Surrogate-model predictions

Within ML-predicted HSE06, W_Zr–Nb_Zr in monoclinic zirconium dioxide (space group P21/c, monoclinic) (remark: shallow levels aren't counted) is found to have a donor level (+/0) above Ev of 3.78 eV.

Within ML-predicted HSE06, N on C's site next to interstitial Na in C (space group Fd-3m) (remark: shallow levels aren't counted) is found to have a double donor level (2+/+) above Ev of 1.48 eV.

P_O–Mg_Hf in monoclinic hafnia was studied in ML-predicted HSE06 (remark: shallow levels aren't counted), where its transition level (+/−) above Ev equals 3.2 eV.

Within estimated HSE06, Sn on La's site next to interstitial O in rhombohedral LaAlO3 (space group R-3c) (remark: shallow levels aren't counted) is found to have a transition level (+/−) above Ev of 2.77 eV.

Within estimated HSE06, Sn_W–P_S in tungstenite (tungsten disulfide) (space group P63/mmc, hexagonal) (remark: shallow levels aren't counted) is found to have an acceptor level (0/−) above Ev of 0.29 eV.

Within ML-HSE06, F_O–As_Ga in IGZO (space group P2/m, monoclinic) (an ordered alloy) (remark: shallow levels aren't counted) is found to have a transition level (3+/+) above Ev of 2.01 eV.

Within ML-estimated HSE06, Be_i–In_Si in 4H-silicon carbide (remark: shallow levels aren't counted) is found to have a transition level (+/−) above Ev of 2.63 eV.

Within surrogate HSE06, a vanadium interstitial defect complexed with potassium substituting for gallium in hexagonal gallium nitride (remark: shallow levels aren't counted) is found to have a double donor level (2+/+) above Ev of 0.57 eV.

As on N's site next to B on Al's site in wurtzite AlN (space group P63mc) was studied in ML-estimated HSE06 (remark: shallow levels aren't counted), where its transition level (4+/3+) above Ev equals 0.28 eV.

Be_i–Sb_Sr in antiferrodistortive STO was studied in ML-HSE06 (remark: shallow levels aren't counted), where its transition level (5+/3+) above Ev equals 1.74 eV.

K_i–Ga_Al in sapphire (aluminum oxide) was studied in estimated HSE06 (remark: shallow levels aren't counted), where its transition level (+/−) above Ev equals 6.71 eV.

Co_i–Mg_In in cubic indium(III) oxide was studied in ML-HSE06 (remark: shallow levels aren't counted), where its double donor level (2+/+) above Ev equals 1.08 eV.